These calculated values have been blurred a little, so none is exact

{"compound": "monoclinic HfO2", "space_group": "P21/c", "system": "Y atom occupying a Hf lattice site neighboring an Y atom occupying a Hf lattice site", "method": "approximate HSE06", "binding energy (positive if they attract) (between neutral defects) [eV]": 0.24}
{"compound": "corundum (Al2O3)", "system": "Ti atom occupying an Al lattice site neighboring a Si atom occupying an Al lattice site", "method": "approximate HSE06", "remark": "some electrons of Si_Al(-3) may be the host's own", "binding energy (positive if they attract) (Si_Al(-3) + Ti_Al(-1) → Si_Al–Ti_Al(-4)) [eV]": -0.67}
{"compound": "alpha-quartz SiO2", "system": "C atom occupying an O lattice site neighboring an As atom occupying a Si lattice site", "method": "approximate HSE06", "remark": "As_Si–C_O(+4) may not be converged; As_Si–C_O can rearrange into a lower defect; the host may rearrange around As_Si–C_O(+4)", "binding energy (positive if they attract) (As_Si(+1) + C_O(+2) + h⁺ → As_Si–C_O(+4)) [eV]": -0.02}
{"compound": "4H-SiC", "system": "P atom occupying a Si lattice site neighboring a Cl atom occupying a C lattice site", "method": "approximate HSE06", "binding energy (positive if they attract) (Cl_C(+1) + P_Si(+1) → Cl_C–P_Si(+2)) [eV]": 1.37}